Approximate values: calculated results with some random noise added.

When the AlP0.5Sb0.5/GaAs0.3125Sb0.6875 heterojunction (substrate: InP(001)) is treated with approximate HSE06+SOC, the Ev(AlP0.5Sb0.5) - Ev(GaAs0.3125Sb0.6875) is about -0.7 eV.
The ε(+2/0) − Ev that approximate PBE0 assigns to the (Ta(Hf)–H(i)) defect complex in o-hafnium oxide (Pca21) is about 4.38 eV.
Our approximate HSE06 estimate of the pair binding energy (neutral pair from neutral constituents, positive = bound) for the (F(O)–Si(Y)) defect complex in cubic yttrium oxide is 1.33 eV.
Approximate HSE06 | Te in place of As or P at the interface of In0.5Ga0.5P on GaAs(001) (1.56×10¹⁴ per cm²) | partition energy E_part (in In0.5Ga0.5P − in GaAs) | about 0.14 eV
Within approximate HSE06+SOC, the Ev(Cd0.9375Mg0.0625S) - Ev(InAs0.1875P0.8125) for the Cd0.9375Mg0.0625S/InAs0.1875P0.8125 heterojunction (substrate: InP(110)) comes to about -0.98 eV.
In the approximate r²SCAN description of a Σ3(111) grain boundary in Cu, second form, with C in hole 1, in a 6-fold cell, the segregation energy per defect is -0.46 eV.
Within the approximate r2SCAN with HSE06 band edges approximation, the φBp for the InGaAs2(110)/Sr5Si3 interface (remark: this method failed its lab check) takes the value 0.76 eV.
Approximate HSE06 Ec − ε(0/-1) for the point defect Sc(Al) in 2H-aluminum nitride (remark: at or just beyond a band edge in HSE06): about 0.3 eV.
For migration of the gallium interstitial in rutile germanium dioxide (q = +3), the migration energy (Em) parallel to [0 0 1] at the approximate r²SCAN level of theory is about 0.2 eV.
Turning to the (C(Si)–H(i)) defect complex in 3C-silicon carbide, the approximate HSE06 Ec − ε(+1/0) amounts to 0.77 eV.
With exchange and correlation described by approximate r2SCAN+rVV10 with HSE06 band edges, the Ec(BiTeBr) - Ec(phosphorene) for a vertical BiTeBr/phosphorene heterostructure of monolayers (remark: unreliable, as it has next to no gap) is about -1.90 eV.
